Rough figures, taken from calculations and perturbed at random.

Note that the approximate HSE06 with spin–orbit coupling electron SBH shift for sample 14 of the contact of amorphous Ti₀.₅₀Si₀.₅₀ on silicon with Si replaced by In at plane 3, site 4 (4 Si neighbours) is 0.30 eV.
With approximate r2SCAN+rVV10 with HSE06 band edges, the barrier height for electrons going from MoTe₂ to HfSeS for HfSeS on MoTe2 is about -0.8 eV.
The predicted double acceptor level (−1/−2) above E_v for a Mg substitutional on Ga adjacent to a C substitutional on O in beta-Ga₂O₃ (C2/m, no. 12), using approximate hybrid DFT (HSE06), is 4.24 eV.
For Sn substituting for Ge or Si at the interface of Ge grown on Si₀.₂₅Ge₀.₇₅(001) (incorporated dose: 1.59x10^14 at/cm2) (remark: the alloy is an ordered stand-in), the substitutional impurity energy in the second atomic plane of germanium, referenced to the principal interface site at the approximate DFT (r2SCAN) level of theory is 0.03 eV.
Applied to the Zr vacancy adjacent to a F substitutional on O in HfZrO₄ (Pc, no. 7, long-range-ordered alloy) (remark: F_O–v_Zr can rearrange into a lower defect), approximate DFT (r2SCAN) gives the lowest energy found at a separation of 4.79 Å relative to the nearest-neighbor pair (charge state -3) as 0.81 eV.
With exchange and correlation described by approximate DFT (r2SCAN), the acceptor level (0/−1) above E_v for an interstitial H atom adjacent to the Si vacancy in zinc-blende SiGe (long-range-ordered alloy) is about 0.08 eV.
The unrelaxed work of separation W_sep for SnS₂ monolayer in contact with IrO₂(110), according to approximate r2SCAN+rVV10, is 0.8 J m⁻².
The approximate DFT (r2SCAN) value of the three-dimensional migration energy for vacancy-mediated Zn diffusion on the Cd sublattice in zinc-blende CdTe (2- charge state) is about 0.98 eV.
If approximate DFT (r2SCAN) is used for vacancy-mediated P diffusion on the Si sublattice in fluorite-type CoSi₂, the resulting three-dimensional migration energy is about 2.31 eV.
For the lowest energy found at a separation of 4.24 Å relative to the nearest-neighbor pair (charge state -3) for a La substitutional on Hf adjacent to a C substitutional on O in HfZrO₄ (Pc, no. 7, long-range-ordered alloy), the approximate DFT (r2SCAN) value is -0.3 eV.
Q: What is the approximate r2SCAN (VASP, relaxed, k points: 4) segregation energy ΔE_seg vs. bulk for sample 3 of the contact of amorphous Zr₀.₅₀Si₀.₅₀ on silicon with Si replaced by B at plane 3, site 1 (4 Si neighbours)? A: about -0.48 eV.
Property: association energy (neutral defects, isolated defects minus complex); system: Na on Zn's site next to interstitial H in wurtzite ZnO (P63mc) (remark: a level of Na_Zn may be missing); approximate hybrid DFT (HSE06) value: 3.5 eV.
Our approximate PBE0 estimate of the transition level (−2/−4) above E_v for the Y vacancy adjacent to a Si substitutional on Y in cubic Y₂O₃ (remark: the host may rearrange around Si_Y–v_Y(-4); Si_Y–v_Y(-4) may not be converged) is about 6.20 eV.
Approximate hybrid DFT (HSE06) energy barrier for migration along [0 1 0] for Al migration by the vacancy mechanism in Ga2O3 (C2/m, β-phase, on Ga's site, paired with a vacancy of Ga, charge -3) (remark: r2SCAN's barrier changed by -0.31 eV from the smaller supercell to the larger, so it may not be converged in the cell's size): 2.5 eV.
